Read every value below as a machine-learned estimate of what the stated method would give, not as a calculation or measurement. Some random noise has been added.

We report the ML-predicted r2SCAN relaxed film-substrate work of separation for a layer of Sn(100) on a substrate of spinel-type ZnAl2O4(001) with an amount of N equivalent to 1.07 ML sandwiched between them (remark: not checked against measurements) as 0.1 J/m².
ML-predicted r2SCAN+rVV10 impurity-modified work of separation for the Cd(0001)-on-lithium niobate-type LiNbO3(11-20) interface carrying 4.9e14 Ti atoms per square centimetre (remark: this method failed a lab check: a work of adhesion's change between two substrates): 0.8 J/m2.
The ML-predicted r2SCAN number for the interfacial work of separation (both surfaces relaxed, impurity retained by the one that binds it more strongly) of an interface holding 8.8 N atoms per square nanometre between Mo(110) and Y2Si2O7(110) (thortveitite structure) (remark: not checked against measurements) is 0.56 J/m².
The ML-predicted r2SCAN+rVV10 prediction for the impurity-modified work of separation of AgMg(110)/N-ended Ta2N(11-21) (ε-Fe2N structure) with 1/4 ML of Si between film and substrate (remark: this method has passed no lab check, and failed one on pairs that react) is 1.9 J/m2.
Result for a layer of Zn(0001) on a substrate of TaB(111) (CrB structure) with 8.6 atoms/nm² of C sandwiched between them (remark: this method has passed no lab check, and failed one on pairs that react), ML-predicted r2SCAN+rVV10 level, relaxed work of separation: 1.2 J/m².
The predicted relaxed work of separation (impurity left on the energetically preferred surface) for the TiN(001)/TaN(001) (rock salt structure) stack with 2.6 atoms/nm² of P between the layers (remark: not checked against measurements), using ML-predicted r2SCAN, is 0.5 J/m2.
